A fitted model's guesses for known or invented materials (not simulated directly).

We ran ML-r2SCAN+rVV10 on InGe6Se8 in R-3 (remark: without LO-TO splitting) and found that its top zone-centre optical mode is 262 1/cm.
When CuIr2S4 in Fd-3m is calculated with ML-DFT-r2SCAN (remark: without LO-TO splitting), the top zone-centre optical mode is 403 1/cm.
We ran ML-DFT-r2SCAN on La4O in Pm-3m (remark: without LO-TO splitting) and found that its top zone-centre optical mode is 227 1/cm.
When Na2Cd2TeO6 in C2/m is calculated with ML-DFT-r2SCAN (remark: without LO-TO splitting), the top zone-centre optical mode is 620 1/cm.
When Ba2YNb2GeO10 in Cm is calculated with ML-DFT-r2SCAN (remark: without LO-TO splitting), the top zone-centre optical mode is 821 1/cm.
When La3Ag3SOF14 in R-3 is calculated with ML-DFT-r2SCAN (remark: without LO-TO splitting), the top zone-centre optical mode is 708 1/cm.
We ran ML-DFT-HSE06 on NiTiTa2O8 in P2 (remark: without LO-TO splitting) and found that its top zone-centre optical mode is 883 1/cm.
We ran ML-DFT-r2SCAN on Sr4La5CrO13 in P21/m (remark: without LO-TO splitting) and found that its top zone-centre optical mode is 611 1/cm.